Ba₃FeRhO₆ (Cm) was studied in ML-r2SCAN+U, where its mean field temperature equals 78 K.

Gd₃ScSi₄O₁₄ (Fd3̄m) was studied in ML-r²SCAN, where its vibrational free energy (600 K) equals -8 meV/atom.

Ba₃Mg₄Zr₂₇Al₁₀Ru₆ (P6/mmm) was studied in ML-r²SCAN, where its permittivity at 633 nm (ε2) equals 22.

Within ML-r2SCAN+rVV10, PrMg₂(100) deposited on GaSb(110) is found to have an interface dipole of -1.3 eV.

Within ML-r²SCAN, Rh₃Co₄Sn (P4/mmm) is found to have an interband ε2 (3 eV) of 15.

the Hg₂ZnTe₂S(310) surface (Cmc2₁) was studied in ML-r2SCAN+rVV10, where its tensile surface stress averaged over directions equals 0.2 N/m.

Within ML-r²SCAN, Ni₁₂AlAs₃ (P4/mmm) is found to have a plasmonic quality −ε1/ε2 at 633 nm of 0.5.

Er₃Hf₃Si₂ (Cm) was studied in ML-r2SCAN+rVV10, where its interband ε2 (0.5 eV) equals 54.